Estimates, from a fitted model

The room-temperature ML-estimated bandgap of Na<sub>0.33</sub>V<sub>0.5</sub>P<sub>1.5</sub>O<sub>5</sub> is 2.38 eV.

The room-temperature ML-estimated bandgap in Lu2Ge0.8Si1.2O7 is 6.10 eV.

Per our discussion, ErAgTe<sub>2</sub> has an ML-estimated energy gap of 1.60 eV.

Answer: the room-temperature ML-estimated E_g of Ta<sub>11</sub>(BaO<sub>6</sub>)<sub>5</sub> is 3.51 eV.